# ML estimates (not calculations)

Calculations on melt-quenched amorphous Y0.45Si0.41Mg0.14O1.635 with an ML model of a learned potential yield a density (d) of 3.88 g/cc. With an ML model of a learned potential, we obtain for melt-quenched amorphous Si0.72La0.28O1.86 a density (d) of 3.43 g/cc. With an ML model of a learned potential, we obtain for amorphous Mg74Si26 oxynitride with 20% N a density (d) of 2.86 g/cc. Calculations on amorphous La49Sr32Ge19 oxide with an ML model of a learned potential yield a density (d) of 5.14 g/cc. With an ML model of a learned potential, we obtain for melt-quenched amorphous Al0.24Ge0.21Te0.4S0.15 a density (d) of 4.38 g/cc. With an ML model of a learned potential, we obtain for amorphous Si58Al42 oxide a density (d) of 2.41 g/cc. With an ML model of a learned potential, we obtain for melt-quenched amorphous Al0.67La0.33O1.5 a density (d) of 4.27 g/cc. With an ML model of a learned potential, we obtain for melt-quenched amorphous SiYAlOxNy (Si:Y:Al = 60:35:5, O:N = 77:23) a density (d) of 3.61 g/cc. Calculations on melt-quenched amorphous SiScOxNy (Si:Sc = 51:49, O:N = 85:15) with an ML model of a learned potential yield a density (d) of 3.10 g/cc. Calculations on melt-quenched amorphous Si0.54Ti0.33Al0.08Ta0.05O1.985 with an ML model of a learned potential yield a density (d) of 2.94 g/cc. With an ML model of a learned potential, we obtain for melt-quenched amorphous SiSrOxNy (Si:Sr = 96:4, O:N = 76:24) a density (d) of 2.55 g/cc. With an ML model of a learned potential, we obtain for melt-quenched amorphous SiTaAlOxNy (Si:Ta:Al = 52:36:12, O:N = 83:17) a density (d) of 4.33 g/cc. With an ML model of a learned potential, we obtain for melt-quenched amorphous Se0.9Sb0.1 a density (d) of 4.38 g/cc. Calculations on melt-quenched amorphous Si0.11As0.35Te0.54 with an ML model of a learned potential yield a density (d) of 4.97 g/cc. Calculations on melt-quenched amorphous Ge0.07As0.42Se0.51 with an ML model of a learned potential yield a density (d) of 4.22 g/cc. Calculations on melt-quenched amorphous Si0.78Ti0.22O2 with an ML model of a learned potential yield a density (d) of 2.39 g/cc.